Properties predicted by machine learning for known or invented materials (not calculations)

Crystal & Functional & Remark & Work of separation [J/m²] \\
\hline
WCu2Te4 bilayer & ML-r²SCAN+rVV10 & this method failed a lab check & 0.338 \\
VI2 bilayer & ML-r²SCAN+rVV10 & this method failed a lab check & 0.206 \\
TaMnSe3 bilayer & ML-r²SCAN+rVV10 & this method failed a lab check & 0.326 \\
CuSi2NH2Br bilayer & ML-r²SCAN+rVV10 & this method failed a lab check & 0.261 \\
bilayer BiCl3 & ML-r²SCAN+rVV10 & this method failed a lab check & 0.192 \\
Nb3TeI7 bilayer & ML-r²SCAN+rVV10 & this method failed a lab check & 0.259 \\
bilayer NbSSe & ML-r²SCAN+rVV10 & this method failed a lab check & 0.374 \\
HgBi2Se4 bilayer & ML-r²SCAN+rVV10 & this method failed a lab check & 0.365 \\
Mg3Si4O10(OH)2 bilayer & ML-r²SCAN+rVV10 & this method failed a lab check & 0.247 \\
LuSe2 bilayer & ML-r²SCAN+rVV10 & this method failed a lab check & 0.339 \\
SbAsO3 bilayer & ML-r²SCAN+rVV10 & this method failed a lab check & 0.358 \\
bilayer ZnBiSe3 & ML-r²SCAN+rVV10 & this method failed a lab check & 0.351 \\
HfNBr bilayer & ML-r²SCAN+rVV10 & this method failed a lab check & 0.254 \\
bilayer MnMo2F12 & ML-r²SCAN+rVV10 & this method failed a lab check & 0.293 \\
GaGeS bilayer & ML-r²SCAN+rVV10 & this method failed a lab check & 0.253 \\
FeI2 bilayer & ML-r²SCAN+rVV10 & this method failed a lab check & 0.216 \\